* MnPdF4 (space group I4/mcm, no. 140): ML-r2SCAN band-gap shift per unit pressure -12 meV/GPa
* In2AlVO6 (space group R3, no. 146): ML-r²SCAN+U band-gap shift per unit pressure -1 meV/GPa
* Sr3O(OH)2I2 (space group C2/m, no. 12): ML-r2SCAN band-gap shift per unit pressure 104 meV/GPa
* Sb2OF8 (space group I4cm, no. 108): ML-r²SCAN+rVV10 band-gap shift per unit pressure -25 meV/GPa
* Ba3Ta4Pd3O19 (space group P-1, no. 2): ML-r2SCAN band-gap shift per unit pressure 23 meV/GPa
* Mg2CaTe2Se (space group Cmc21): ML-r²SCAN+rVV10 band-gap shift per unit pressure -37 meV/GPa
* MnSnI4 (space group P1, no. 1): ML-r²SCAN+rVV10 band-gap shift per unit pressure -128 meV/GPa
* Lu3Hf2Al9O22 (space group Pna2_1, no. 33): ML-r2SCAN band-gap shift per unit pressure 11 meV/GPa
* Ho2Ga14Sb7Se31 (space group P4/nnc): ML-r²SCAN+rVV10 (remark: 4f levels left out) band-gap shift per unit pressure -33 meV/GPa
* Sr2LaTaO6 (space group R3, no. 146): ML-r²SCAN+U band-gap shift per unit pressure 14 meV/GPa
* ordered In0.2Ga0.8N (space group I-4, no. 82): ML-r2SCAN band-gap shift per unit pressure 30 meV/GPa
* Cs3BaBi(P2O7)2 (space group P21): ML-r2SCAN band-gap shift per unit pressure 56 meV/GPa
* MgMn5RaO12 (space group P1, no. 1): ML-r²SCAN+U+rVV10 band-gap shift per unit pressure 6 meV/GPa
* Gd4TaTi3B4SbO22 (space group C2/c, no. 15): ML-r2SCAN band-gap shift per unit pressure 0 meV/GPa
* Sc2SiTe5 (space group P-1): ML-r²SCAN+rVV10 band-gap shift per unit pressure -100 meV/GPa
* MgB2O3F2 (space group P2_1, no. 4): ML-r2SCAN band-gap shift per unit pressure 110 meV/GPa
* Cd2GaTaN4 (space group Pmn2_1, no. 31): ML-r2SCAN band-gap shift per unit pressure 28 meV/GPa
* BaNa2S2 (space group I41/amd): ML-r2SCAN band-gap shift per unit pressure 4 meV/GPa
* Rb3FeSe3 (space group P21/c): ML-r2SCAN band-gap shift per unit pressure -11 meV/GPa
* Ca2NiCoSi4O12 (space group C2, no. 5): ML-r²SCAN+U band-gap shift per unit pressure -3 meV/GPa
* NaDyBr4 (space group P-1, no. 2): ML-r²SCAN+rVV10 (remark: 4f levels left out) band-gap shift per unit pressure -128 meV/GPa
* InAsO2S2 (space group P1, no. 1): ML-r²SCAN+rVV10 band-gap shift per unit pressure 9 meV/GPa
* RbScMo2O8 (space group P-3m1, no. 164): ML-r2SCAN band-gap shift per unit pressure 4 meV/GPa
* Ba5H10N2O6 (space group P2_1, no. 4): ML-r²SCAN+rVV10 band-gap shift per unit pressure 88 meV/GPa
* CuAg2F6 (space group P2_1/m, no. 11): ML-r2SCAN band-gap shift per unit pressure -16 meV/GPa
* BaSiN2 (space group I-42d): ML-r2SCAN band-gap shift per unit pressure 4 meV/GPa
* BaFeTeO6 (space group P312, no. 149): ML-r2SCAN band-gap shift per unit pressure 4 meV/GPa
* C24H32MnN4O6 (space group P-1, no. 2): ML-r²SCAN+rVV10 band-gap shift per unit pressure -111 meV/GPa
* RbGe3NbO9 (space group P-6c2): ML-r2SCAN band-gap shift per unit pressure 47 meV/GPa
* Ba4TiIr2O10 (space group Cmc2_1, no. 36): ML-r2SCAN band-gap shift per unit pressure -3 meV/GPa
* InAsSe2S2 (space group P1): ML-r²SCAN+rVV10 band-gap shift per unit pressure -121 meV/GPa
* C22H19CuN3O5S (space group P1, no. 1): ML-r²SCAN+rVV10 band-gap shift per unit pressure -21 meV/GPa